Estimated by a model fitted to DFT

We ran ML-r²SCAN+rVV10 on fcc Rh (111) covered by monoclinic NbSb₂ (001) and found that its W_sep is 4.04 J m⁻².